Estimates for ideal, clean interfaces

CaO (100) with a NaMgF3 (101) overlayer was studied in ML-predicted r2SCAN+rVV10, where its work of separation equals 0.76 J/m². Within ML-predicted r2SCAN+rVV10, Ge (100) with an YCo5 (11-21) overlayer (remark: this method failed a lab check: work of separation) is found to have a work of separation of 2.82 J/m². Within ML-predicted r2SCAN+rVV10, Al (110) with a LaZn5 (10-10) overlayer is found to have a work of separation of 2.86 J/m². Ni3Si (111) with a MnSb (10-10) overlayer was studied in ML-predicted r2SCAN+rVV10, where its work of separation equals 2.36 J/m². Within ML-predicted r2SCAN+rVV10, SbI3 (0001) with a CaCrO4 (100) overlayer is found to have a work of separation of 0.25 J/m². PbS (100) with a V3B4 (001) overlayer was studied in ML-predicted r2SCAN+rVV10 (remark: this method failed a lab check: work of separation), where its work of separation equals 2.36 J/m². Within ML-predicted r2SCAN+rVV10, TaP (001) with a Cu3Sn (100) overlayer is found to have a work of separation of 3.72 J/m². AgGaSe2 (101) with a Pt2Si (101) overlayer was studied in ML-predicted r2SCAN+rVV10 (remark: this method failed a lab check: work of separation), where its work of separation equals 1.24 J/m². Within ML-predicted r2SCAN+rVV10, Sr2NI (10-14) with a Co2B (110) overlayer (remark: this method failed a lab check: work of separation) is found to have a work of separation of 1.42 J/m². Within ML-predicted r2SCAN+rVV10, Fm-3m Ni(110) on Fm-3m NbN(100) is found to have a work of separation of 2.62 J/m². Within ML-predicted r2SCAN+rVV10, VFeSb (110) with a KDyS2 (10-14) overlayer is found to have a work of separation of 1.01 J/m². MoSe2 (0001) with a Li2Te (111) overlayer was studied in ML-predicted r2SCAN+rVV10, where its work of separation equals 0.32 J/m². Within ML-predicted r2SCAN+rVV10, SrTl (110) with a LaH2 (111) overlayer is found to have a work of separation of 1.05 J/m². TiGe2 (111) with a Mo3B2 (100) overlayer was studied in ML-predicted r2SCAN+rVV10, where its work of separation equals 3.72 J/m². Within ML-predicted r2SCAN+rVV10, Pt (110) with a TiB2 (10-12) overlayer is found to have a work of separation of 5.3 J/m². CuS2 (110) with a Hf (10-11) overlayer was studied in ML-predicted r2SCAN+rVV10, where its work of separation equals 5.35 J/m².